# Estimates from a network trained on simulations for materials that may not exist (not calculations)

With ML-r2SCAN+rVV10, we obtain for tetragonal SnAu2I4 (P-42m, No. 111) an electron mass (in the ab plane) of 0.50 m_e.

With ML-r2SCAN+U+rVV10, we obtain for trigonal MnMgCl6 (P-31m, No. 162) an electron mass (in the ab plane) of 7.6 m_e.

Calculations on rhombohedral AgSrSBr (R-3m, No. 166) with ML-r2SCAN+rVV10 yield an electron mass (in the ab plane) of 0.29 m_e.

Calculations on rhombohedral MgScGeCl (R-3m, No. 166) with ML-r2SCAN+rVV10 yield an electron mass (in the ab plane) of 0.48 m_e.

Calculations on tetragonal NaIF8 (P4/nmm, No. 129) with ML-DFT (r2SCAN) yield an electron mass (in the ab plane) of 1.09 m_e.

Calculations on rhombohedral ScNaSe2 (R-3m, No. 166) with ML-r2SCAN+rVV10 yield an electron mass (in the ab plane) of 0.57 m_e.

With ML-DFT (r2SCAN), we obtain for Ba2Zn3As2O2 (I4/mmm) an electron mass (in the ab plane) of 0.162 m_e.

With ML-r2SCAN+rVV10, we obtain for rhombohedral DyNaO2 (R-3m, No. 166) an electron mass (in the ab plane) of 0.51 m_e.

Calculations on rhombohedral CrTmSe3 (R-3, No. 148) with ML-DFT (r2SCAN) yield an electron mass (in the ab plane) of 1.04 m_e.

With ML-DFT (r2SCAN), we obtain for tetragonal MgK3H5 (I4/mcm, No. 140) an electron mass (in the ab plane) of 1.34 m_e.

With ML-DFT (r2SCAN), we obtain for hexagonal Mg7H12F2 (P-6, No. 174) an electron mass (in the ab plane) of 1.85 m_e.

Calculations on tetragonal Sr4SiAs4 (P4_2/nmc, No. 137) with ML-r2SCAN+rVV10 yield an electron mass (in the ab plane) of 0.50 m_e.

Calculations on tetragonal Ga4As3P (I-42m, No. 121) with ML-DFT (r2SCAN) yield an electron mass (in the ab plane) of 0.096 m_e.

With ML-DFT (r2SCAN), we obtain for rhombohedral NiK3LiO6 (R-3c, No. 167) an electron mass (in the ab plane) of 6.2 m_e.

With ML-r2SCAN+rVV10, we obtain for tetragonal TaCs2I2Cl4 (I4/mmm, No. 139) an electron mass (in the ab plane) of 3.0 m_e.

With ML-DFT (r2SCAN), we obtain for trigonal PtNaRbF6 (P312, No. 149) an electron mass (in the ab plane) of 16.7 m_e.

Calculations on Ca4As2S (I4/mmm) with ML-r2SCAN+rVV10 yield an electron mass (in the ab plane) of 0.40 m_e.

With ML-DFT (r2SCAN), we obtain for HgZnO2 (R-3m) an electron mass (in the ab plane) of 0.47 m_e.

Calculations on rhombohedral ScGdCO (R-3m, No. 166) with ML-DFT (r2SCAN) yield an electron mass (in the ab plane) of 0.284 m_e.

Calculations on rhombohedral IrS2O6 (R3, No. 146) with ML-r2SCAN+rVV10 yield an electron mass (in the ab plane) of 9.0 m_e.

With ML-DFT (r2SCAN), we obtain for tetragonal PuCe4S10 (I4/m, No. 87) an electron mass (in the ab plane) of 29 m_e.

With ML-DFT (r2SCAN), we obtain for rhombohedral AgSn2As3O12 (R-3c, No. 167) an electron mass (in the ab plane) of 0.33 m_e.

With ML-DFT (r2SCAN), we obtain for rhombohedral AgCsF6 (R-3m, No. 166) an electron mass (in the ab plane) of 5.4 m_e.

Calculations on rhombohedral TcHg2I6 (R-3, No. 148) with ML-r2SCAN+rVV10 yield an electron mass (in the ab plane) of 2.54 m_e.